Estimates for ideal, clean interfaces

ML-estimated r²SCAN+rVV10 run on I4/mcm Mo5Ge3(110) on Pbcn AlTaO4(010) (remark: this method failed a lab check: work of separation) finished: ideal work of separation (W_sep) = 1.5 J/m^2
ML-estimated r²SCAN+rVV10 run on cubic ZrRu(100) covered by B2 YbIn(111) finished: ideal work of separation (W_sep) = 3.5 J/m^2
ML-estimated r²SCAN+rVV10 run on orthorhombic Rb2S3(110) covered by orthorhombic Au2O3(100) finished: ideal work of separation (W_sep) = 1.2 J/m^2
ML-estimated r²SCAN+rVV10 run on hexagonal MoS2(0001) covered by hexagonal Pd2Ge(11-21) (remark: this method failed a lab check: work of separation) finished: ideal work of separation (W_sep) = 0.6 J/m^2
ML-estimated r²SCAN+rVV10 run on Rh(001) on NbC(001) (rock salt structure) (remark: this method has passed no lab check, and failed one on pairs that react) finished: separation work = 3.9 J/m^2
ML-estimated r²SCAN+rVV10 run on cubic GaAs(100) covered by C11b TaNi2(001) (remark: this method failed a lab check: work of separation) finished: ideal work of separation (W_sep) = 3 J/m^2
ML-estimated r²SCAN+rVV10 run on cubic Na2S(111) covered by body-centered cubic W(111) (remark: this method failed a lab check: work of separation) finished: ideal work of separation (W_sep) = 1.6 J/m^2
ML-estimated r²SCAN+rVV10 run on orthorhombic perovskite YScO3(110) covered by cubic Ir(111) (remark: this method failed a lab check: work of separation) finished: ideal work of separation (W_sep) = 1.6 J/m^2
ML-estimated r²SCAN+rVV10 run on CsCl-type TiRe(111) covered by fcc Cu(110) finished: ideal work of separation (W_sep) = 4.1 J/m^2
ML-estimated r²SCAN+rVV10 run on rutile-type RuO2(100) covered by orthorhombic Pd2B(010) finished: ideal work of separation (W_sep) = 3.5 J/m^2
ML-estimated r²SCAN+rVV10 run on orthorhombic RuAs2(101) covered by defect chalcopyrite ZnIn2Te4(100) finished: ideal work of separation (W_sep) = 1 J/m^2
ML-estimated r²SCAN+rVV10 run on tetragonal CuBSe2(101) covered by rhombohedral perovskite LaCuO3(11-20) (remark: this method failed a lab check: work of separation) finished: ideal work of separation (W_sep) = 1.4 J/m^2
ML-estimated r²SCAN+rVV10 run on Im-3m Ra(110) on Cmcm CaPtO3(110) (remark: this method failed a lab check: work of separation) finished: ideal work of separation (W_sep) = 3.7 J/m^2
ML-estimated r²SCAN+rVV10 run on Im-3m Nb(110) on Pm-3m TmTl(110) finished: ideal work of separation (W_sep) = 2.8 J/m^2
ML-estimated r²SCAN+rVV10 run on cubic CuCl(110) covered by hexagonal Be(0001) (remark: this method failed a lab check: work of separation) finished: ideal work of separation (W_sep) = 1 J/m^2
ML-estimated r²SCAN+rVV10 run on body-centered cubic Ta(100) covered by hexagonal MoC(11-20) finished: ideal work of separation (W_sep) = 4.9 J/m^2
ML-estimated r²SCAN+rVV10 run on R3m Sb2TeSe2(0001) on I41/a ZrGeO4(112) finished: ideal work of separation (W_sep) = 0.4 J/m^2
ML-estimated r²SCAN+rVV10 run on P63/mmc Ti3SiC2(0001) on P6/mmm AlB2(0001) finished: ideal work of separation (W_sep) = 7.1 J/m^2
ML-estimated r²SCAN+rVV10 run on cubic RbBr(100) covered by orthorhombic TiGe2(111) (remark: this method failed a lab check: work of separation) finished: ideal work of separation (W_sep) = 0.3 J/m^2
ML-estimated r²SCAN+rVV10 run on rhombohedral LiRhO2(0001) covered by tetragonal CuGaS2(101) finished: ideal work of separation (W_sep) = 0.4 J/m^2
ML-estimated r²SCAN+rVV10 run on rock-salt ThGe(100) covered by cubic ScPd3(100) finished: ideal work of separation (W_sep) = 3 J/m^2
ML-estimated r²SCAN+rVV10 run on Bi(0001) on C(111) (diamond structure) (remark: this method failed its lab check) finished: separation work = 0.4 J/m^2
ML-estimated r²SCAN+rVV10 run on R-3m RbNdO2(0001) on P63mc ZnS(10-10) finished: ideal work of separation (W_sep) = 0.4 J/m^2
ML-estimated r²SCAN+rVV10 run on B1 ErAs(100) covered by tetragonal PdHg(111) finished: ideal work of separation (W_sep) = 1.7 J/m^2